Approximate values from a learned model for possibly hypothetical materials (not calculations).

[ML-r²SCAN+rVV10] monoclinic Cs3AgO2F2(1 0 1) [P2/c]: surface energy = 0.32 J/m²
[ML-r²SCAN+rVV10] orthorhombic KNa2MgSbO(0 0 1) [Cmcm]: surface energy = 0.48 J/m²
[ML-r²SCAN+rVV10] SrBiO3 [C2/c], (11-1) surface: surface energy = 0.82 J/m²
[ML-r²SCAN] tetragonal Yb2In2SiSb2O13(1 0 0) [I41/amd]: surface energy = 1.24 J/m²